ML estimates for known or invented materials (not calculations)

Compound	Symmetry	System	Theory	Formation energy E$_{f}$ [eV]
monoclinic Ir$_{3}$Te$_{2}$S$_{2}$	C2/m	neutral vacancy on the sulfur sublattice, S-rich	ML-DFT-r2SCAN	2.60
monoclinic calcium yttrium nickel fluoride CaYNiF$_{7}$	P2$_{1}$/m	neutral vacancy on the fluorine sublattice, F-rich	ML-DFT-r2SCAN	5.76
rhombohedral sodium niobium selenide Na$_{2}$NbSe$_{2}$	R$\bar{3}$	neutral vacancy on the selenium sublattice, Se-rich	ML-DFT-r2SCAN	4.05
orthorhombic cesium tin selenide Cs$_{2}$Sn$_{3}$Se$_{4}$	Ibam	neutral vacancy on the selenium sublattice, Se-rich	ML-r2SCAN+rVV10	2.31